Q: What does ML-r²SCAN give for YZn6In4 (space group P4/mmm)?
A: The plasma energy ħω_p is 5.35 eV.

Task: estimate the ML-r2SCAN+rVV10 result for SnSi3Se4 (space group P63/mmc).
Answer: plasma energy ħω_p 2.51 eV

Q: What does ML-r2SCAN+rVV10, from the Fermi surface give for AlTe (space group Fm-3m)?
A: The directionally averaged Drude plasma energy is 7.07 eV.

Q: What does ML-r²SCAN give for Pt5P2 (space group C2/c)?
A: The plasma energy ħω_p is 3.25 eV.

Task: estimate the ML-r²SCAN result for AuOsPt2 (space group P4/mmm).
Answer: plasma energy ħω_p 6.07 eV

Task: estimate the ML-r²SCAN result for Y2ZrZn2Rh (space group Immm).
Answer: plasma energy ħω_p 3.14 eV

Q: What does ML-r²SCAN give for HfRh2Pt8 (space group C2/m)?
A: The plasma energy ħω_p is 3.50 eV.

Q: What does ML-r²SCAN give for Sc4Ta15Ti5Ir16 (space group Pc)?
A: The plasma energy ħω_p is 2.67 eV.

Q: What does ML-r²SCAN give for CaAl2Sn2 (space group I4/mmm)?
A: The plasma energy ħω_p is 4.80 eV.

Q: What does ML-r²SCAN give for Sc8As3NSe4 (space group R-3m)?
A: The plasma energy ħω_p is 3.29 eV.

Task: estimate the ML-r²SCAN result for Zr2OsN (space group Cmcm).
Answer: plasma energy ħω_p 4.12 eV

Q: What does ML-r²SCAN give for ZnCrBi2Pd10 (space group P4/mmm)?
A: The plasma energy ħω_p is 2.66 eV.

Q: What does ML-r²SCAN give for Ir2Al3 (space group Immm)?
A: The plasma energy ħω_p is 5.09 eV.

Q: What does an ML model of the bands' velocities (r2SCAN, with PBEsol's spin-orbit correction) give for Np3ZnGa15Cu2Ru18 (space group P3m1)?
A: The ħω_p (r²SCAN) is 2.46 eV.

Task: estimate the ML-r²SCAN result for Hf2In (space group I4/mmm).
Answer: plasma energy ħω_p 4.21 eV

Task: estimate the ML-r²SCAN result for SrTiBe4 (space group F-43m).
Answer: plasma energy ħω_p 3.51 eV

Q: What does ML-r²SCAN give for Sc3PdSn3Ge2 (space group P-62m)?
A: The plasma energy ħω_p is 3.76 eV.

Task: estimate the ML-r²SCAN result for Ta4O3 (space group P4/mmm).
Answer: plasma energy ħω_p 4.23 eV

Task: estimate the ML-r²SCAN result for MgZr2Bi (space group F-43m).
Answer: plasma energy ħω_p 3.93 eV

Task: estimate the ML-r²SCAN result for HfMn2Ga9Ru2Rh2 (space group I4/mcm).
Answer: plasma energy ħω_p 2.73 eV

Q: What does ML-r²SCAN give for Hf6Nb6InFe8Re3 (space group I4mm)?
A: The plasma energy ħω_p is 2.70 eV.

Task: estimate the ML-r²SCAN result for MnCoPd2 (space group Imm2).
Answer: plasma energy ħω_p 4.68 eV

Task: estimate the ML-r²SCAN result for CaY2Ni4Ga2 (space group C2/m).
Answer: plasma energy ħω_p 3.58 eV

Q: What does ML-r²SCAN give for Sr5Sn2As (space group I4/mcm)?
A: The plasma energy ħω_p is 0.44 eV.